Estimates, from a fitted model

Columns: ML-estimated highest zone-centre phonon frequency [cm⁻¹]; ML-estimated Young's modulus [GPa]; ML-estimated enthalpy of formation from the elements [eV/atom]; ML-estimated incompressibility [GPa]; ML-estimated Debye θ [K]
EuSi3 is 405 130 -0.44 78 384
Bi2H3Rh3O9 is 1690 130 -1.08 118 337
Sn3Ag5Ca2P5 is 302 80 -0.36 65 239
Mg2As1.13P0.87O7 is 1194 150 -2.50 109 589
PtPbSe4 (C2/m) is 238 52 -0.34 43.8 178
SnMg2Se4 is 301 58 -1.01 42.9 243
Ta7KGe3O24 is 1009 170 -2.74 144 418
SrCa4Pd7O19 is 632 160 -1.49 144 433